formula & symmetry & system & functional & remark & result \\
\hline
NiBe$_{3}$Ca$_{4}$Se$_{4}$O$_{4}$ & #30 & - & ML-HSE06 & - & electronic permittivity 4.6 \\
Nd5AgTe4 & I4/m & - & ML-r2SCAN & - & formation energy -1.4 eV per atom \\
rhombohedral Sb (0001)/cubic AlP (111)A contact & - & - & ML-r2SCAN+rVV10 with HSE06 band edges & this method failed a lab check & electron barrier 1.0 eV \\
Sc12SN3 & P6322 & (0001) surface & ML-r2SCAN & - & surface energy 1.4 J/m² \\
Ti$_{5}$F$_{4}$ & #87 & (001)-oriented surface & ML-RPBE & - & adsorption energy of N by RPBE -2.2 eV \\
Al3O4(OH) & P1 & - & ML-r2SCAN & - & electronic permittivity 3.0 \\
Pd2TiO6 & P42/mnm & - & ML-r2SCAN & - & electronic permittivity by r2SCAN 12 \\
In$_{0.25}$Al$_{0.625}$Ga$_{0.125}$As$_{0.25}$P$_{0.75}$/GaAs on GaAs(001) & - & - & ML-HSE06 + SOC & this method failed a lab check & hole barrier from the first layer into the second -0.7 eV \\